Neither calculated nor measured, every value below is a machine-learned model's estimate of what the named method would find. Some random noise has been added.

System: B substituting for Si at the interface that Si(110) forms with Zr3Au (remark: an idealized interface); functional: ML-estimated r2SCAN; interface segregation energy: about -0.81 eV.
The interfacial dopant segregation energy for interstitial Ag at the plane of contact between Lu and SiGe(110) (remark: an idealized interface), according to ML-estimated r2SCAN, is -2.71 eV.
The ML-estimated r2SCAN result for the segregation energy per dopant atom of interstitial Mn at the interface of Si(111) with an overlayer of YGa2 (remark: an idealized interface) is -1.4 eV.
In this work, the bulk-to-interface transfer energy (dopant energy at the best interface site minus that in the semiconductor) for interstitial Li sitting between the In film and the Ge(110) surface (remark: an idealized interface) at the ML-estimated r2SCAN level is -0.7 eV.
If ML-estimated r2SCAN is used for the As-on-Si substitution at the interface of Si(001) with an overlayer of Mg (remark: an idealized interface), the resulting segregation energy (final minus initial energy as the dopant leaves the semiconductor interior for the best interface site) is -0.2 eV.
With the ML-estimated r2SCAN functional, the dopant segregation energy (positive if the dopant prefers the semiconductor interior to every interface site) for Zn occupying one Ge site at the TaAl3/Ge(110) interface (remark: an idealized interface) works out to -1.0 eV.
For a system consisting of the Mg-on-Si substitution at the interface of Si(001) with an overlayer of amorphous Al0.6Si0.4O1.7 (remark: an idealized interface; a learned potential made the glass), the ML-estimated r2SCAN segregation energy is about -2.8 eV.
In the case of the N_Si substitutional defect at the Si(110) face beneath a layer of Pt7Cu (relaxed from COD 9017665) (remark: an idealized interface), the segregation energy per dopant atom from ML-estimated r2SCAN is -3.40 eV.
What does ML-estimated r2SCAN give for the segregation energy (minimum dopant energy over interface sites minus its energy within the semiconductor) of interstitial H at the boundary between Si(110) and a film of VN (rock salt) (remark: an idealized interface)? -1.3 eV.
For a system consisting of the LuSi/SiGe(001) interface with substitutional B (remark: an idealized interface), the ML-estimated r2SCAN minimum segregation energy (interface minus semiconductor interior, at the most favourable site) is -0.9 eV.
For the interfacial dopant segregation energy for an interstitial N atom at the Si(001) face beneath a layer of TaS2 (remark: an idealized interface), the ML-estimated r2SCAN value is -0.76 eV.
Evaluating the solute segregation energy (energy with the dopant at its preferred interface site less that with it in the semiconductor) for an interstitial W atom sitting between the amorphous Al0.6Ti0.4O1.7 film and the Si(001) surface (remark: an idealized interface; a learned potential made the glass) with ML-estimated r2SCAN gives about -0.01 eV.
